Estimated by a model fitted to DFT

According to ML-r2SCAN+rVV10, the V₃Si(110)/Ca₄Bi₂O(001) interface (remark: this method failed a lab check: work of separation) has an ideal work of separation (W_sep) of 1.42 J/m2.

According to ML-r2SCAN+rVV10, Pm-3m TmAu(100) on I4/mmm Y2BiO2(103) has an ideal work of separation (W_sep) of 1.94 J/m2.

According to ML-r2SCAN+rVV10, the HfC(100)/HoHg(100) interface has an ideal work of separation (W_sep) of 2.47 J/m2.

According to ML-r2SCAN+rVV10, the TaAs₂(101̄)/Ti(0001) interface has an ideal work of separation (W_sep) of 3.92 J/m2.

According to ML-r2SCAN+rVV10, Ibam Ti6Ge5(011) on Pnma BaCu2S2(001) (remark: this method failed a lab check: work of separation) has an ideal work of separation (W_sep) of 2.71 J/m2.

At the ML-r2SCAN+rVV10 level, the TaB₂(101̄2)/LaCuOS(001) interface (remark: this method failed a lab check: work of separation) shows an ideal work of separation (W_sep) of 2.78 J/m2.

According to ML-r2SCAN+rVV10, the CuSe₂(001)/t-ZrO₂(100) interface (remark: this method failed a lab check: work of separation) has an ideal work of separation (W_sep) of 0.48 J/m2.

According to ML-r2SCAN+rVV10, the Nb₃Au(110)/LuNiSb(110) interface (remark: this method failed a lab check: work of separation) has an ideal work of separation (W_sep) of 2.92 J/m2.

According to ML-r2SCAN+rVV10, the Co₂FeGa(111)/Nb₂AlC(0001) interface has an ideal work of separation (W_sep) of 5.23 J/m2.

According to ML-r2SCAN+rVV10, Li(110) on SnO2(100) (rutile structure) (remark: this method failed a lab check: a work of adhesion's change between two substrates) has a separation work of 2.99 J/m2.

According to ML-r2SCAN+rVV10, the CeO₂(110)/bixbyite-type Pr₂O₃(110) interface has an ideal work of separation (W_sep) of 2.46 J/m2.

At the ML-r2SCAN+rVV10 level, P-31m Ta2N(10-10) on I4/mmm TiAl3(112) shows an ideal work of separation (W_sep) of 3.78 J/m2.